Machine-learning estimates for known or invented materials (not calculations):

Task: estimate the ML-r2SCAN+rVV10 with HSE06 band edges result for Ag(111)/ZnTiO$_{3}$(10$\bar{1}$4).
Answer: n-type barrier height 1.28 eV

Task: estimate the ML model of the study of adsorption in HSE06 (starting from r2SCAN's structures) result for the (001) surface of Sc$_{2}$Se$_{3}$O$_{12}$ (P2$_{1}$/c).
Answer: ΔE$_{ads}$(OH) at the HSE06 level 2.22 eV

Task: estimate the ML-r2SCAN with HSE06 band edges result for Ga on Cu's site in Cu2HgSnS4 (Pmn21) (remark: further charges may be stable).
Answer: (0/+1) level relative to the valence band maximum 0.73 eV

Q: What does ML-DFT-r2SCAN give for amorphous Sn61Ga32Ge7 oxide (remark: a learned potential made the glass)?
A: The static dielectric constant is 13.5.